# Surrogate-model predictions for known or invented materials

1. GaCu6Pd2Pt11Au4 in P312: ML-DFT (r2SCAN) G 54 GPa
2. monoclinic SrBi2O4(100)/cubic Y3Al5O12(110) stack: ML-r2SCAN+rVV10 (remark: this method failed a lab check) W_sep 1.2 J m⁻²
3. amorphous SiO2–HfO2 dielectric stack whose bismuth oxide interlayer contains 10.9×10¹⁴ cations per square centimetre: ML-DFT (r2SCAN) (remark: a learned potential made the glass; this method failed a lab check; the HfO2 is largely crystalline) change in threshold voltage -0.72 V
4. CuHPO4 (cupric hydrogen phosphate) in R-3, no. 148: ML-r2SCAN and HSE06 ε_s 5.0
5. Mg8CrCu2O13 in P-1: ML-DFT (r2SCAN) K_0 155 GPa
6. Ta in Im-3m, dilute Bi solute: ML-DFT (r2SCAN) heat of solution ΔH_sol from the pure element 0.7 eV
7. CoAsP in Pna21, no. 33: ML-hybrid DFT (HSE06) predicted band-gap energy 0.5 eV
8. BaMg8Ag4 in C2/m, no. 12: ML-DFT (r2SCAN) resistivity ρ at 300 K 21 μΩ·cm